Surrogate-model predictions

HoS(100) grown on AlNbO4(20-1) by ML-predicted r2SCAN+rVV10 (remark: this method failed a lab check: work of separation) → interface separation energy 0.87 J/m²
Co2Al9(011) grown on Ti3SiC2(0001) by ML-predicted r2SCAN+rVV10 → interface separation energy 3.89 J/m²
Pd3S(001) grown on BaF2(110) by ML-predicted r2SCAN+rVV10 (remark: this method failed a lab check: work of separation) → interface separation energy 0.6 J/m²
Fm-3m Pt(111) on Pm-3m VIr3(110) by ML-predicted r2SCAN+rVV10 → interface separation energy 4.69 J/m²
YCo5(0001) grown on Nb3Sn(111) by ML-predicted r2SCAN+rVV10 → interface separation energy 4.06 J/m²
Hf5Si3(10-10) grown on Sb2S3(100) by ML-predicted r2SCAN+rVV10 (remark: this method failed a lab check: work of separation) → interface separation energy 2.85 J/m²
Pd(100) grown on MoP(0001) by ML-predicted r2SCAN+rVV10 → interface separation energy 5.03 J/m²
ferroelectric orthorhombic ZrO2(110) grown on OsP2(010) by ML-predicted r2SCAN+rVV10 → interface separation energy 1.36 J/m²
Ca2SiO4(110) grown on hexagonal GaN(10-10) by ML-predicted r2SCAN+rVV10 → interface separation energy 1.05 J/m²
Ti5Si3(10-11) grown on Nb3B2(100) by ML-predicted r2SCAN+rVV10 → interface separation energy 4.21 J/m²
NbTe4(100) grown on BAsO4(100) by ML-predicted r2SCAN+rVV10 (remark: this method failed a lab check: work of separation) → interface separation energy 0.3 J/m²
R-3m PdCoO2(0001) on Pm-3m TbZn(110) by ML-predicted r2SCAN+rVV10 → interface separation energy 5.06 J/m²
RuSb2(010) grown on Mg3Nb6O11(01-12) by ML-predicted r2SCAN+rVV10 → interface separation energy 1.41 J/m²
Ru(10-10) grown on IrSi(010) by ML-predicted r2SCAN+rVV10 → interface separation energy 4.54 J/m²
NaCl(100) grown on NaTmS2(10-14) by ML-predicted r2SCAN+rVV10 → interface separation energy 0.74 J/m²
HfC(110) (rock salt type)–Ca(111) interface by ML-predicted r2SCAN+rVV10 (remark: this method has passed no lab check, and failed one on pairs that react) → work of interfacial separation per unit area 2.98 J/m²
SiO2(0001) (quartz structure)–Sr(001) interface by ML-predicted r2SCAN+rVV10 (remark: this method failed a lab check: a work of adhesion's change between two substrates) → work of interfacial separation per unit area 0.32 J/m²
Fm-3m Co(110) on F-43m ZrCoBi(100) by ML-predicted r2SCAN+rVV10 (remark: this method failed a lab check: work of separation) → interface separation energy 2.94 J/m²
Ba3P2O8(0001) grown on AlInP2(100) [zincblende (110)] by ML-predicted r2SCAN+rVV10 → interface separation energy 0.33 J/m²
TiRe(110) grown on VRh3(110) by ML-predicted r2SCAN+rVV10 → interface separation energy 5.05 J/m²
ZrH2(101) grown on ZnCl2(110) by ML-predicted r2SCAN+rVV10 (remark: this method failed a lab check: work of separation) → interface separation energy 0.89 J/m²
trigonal GeO2(10-10) grown on InGaO3(0001) by ML-predicted r2SCAN+rVV10 → interface separation energy 2.42 J/m²
ScS(100) grown on Si(100) by ML-predicted r2SCAN+rVV10 (remark: this method failed a lab check: work of separation) → interface separation energy 1.97 J/m²
R-3m Sb(0001) on Cmcm CrB(021) by ML-predicted r2SCAN+rVV10 → interface separation energy 2.3 J/m²